{"compound": "Ba2SiF8", "space_group": "C2/m", "method": "ML-r²SCAN shifted to the HSE06 gap", "direct absorption edge (α = 1 μm⁻¹) [eV]": 9.4}
{"compound": "Y₂Rh₂B", "space_group": "Cmmm", "method": "ML-r2SCAN", "interband imaginary permittivity ε″ at 3 eV": 12}